Rough figures, taken from calculations and perturbed at random

formula  symmetry  case  functional  remark  result
bixbyite Sc2O3  -  nearest-neighbour pair of a single Sc vacancy and the Mg-on-Sc substitution  approximate HSE06  Mg_Sc–v_Sc(-4) may not be converged  binding energy (positive if they attract) (Fermi level at the conduction band's bottom) -1.06 eV
wurtzite GaN  -  nearest-neighbor pair of a Zn atom occupying a Ga site and Cd at a Ga site  approximate HSE06  -  energy released by the reaction Cd_Ga(-1) + Zn_Ga(-1) → Cd_Ga–Zn_Ga(-2) -0.3 eV
rhombohedral LaAlO3  R-3c  Hf_Al-V_La complex  approximate HSE06  -  transition level above valence band (-1/-2) 0.68 eV
polar orthorhombic HfO2  -  Zr replacing a Hf atom paired with Zr in place of one Hf atom  approximate HSE06  -  E_B (neutral) -0.2 eV
4H-SiC  -  B_C substitution next to interstitial fluorine  approximate HSE06  -  0/-2 level, VBM-referenced 2.16 eV
HfZrO4  Pc  first-neighbour pair formed by the O monovacancy and the O vacancy, an ordered alloy  approximate HSE06  -  CBM-referenced depth of ε(-2/-4) 0.18 eV
wurtzite ZnO  P63mc  Sn on Zn's site next to a vacancy of O  approximate HSE06  Sn_Zn–v_O(+4) may not be converged  location of ε(+4/+2) above the valence band edge -0.02 eV
β-Ga2O3  -  nearest-neighbour pair of the Si-on-Ga substitution and a single C atom replacing O  approximate HSE06  -  0/-1 ionization level above the VBM 3.74 eV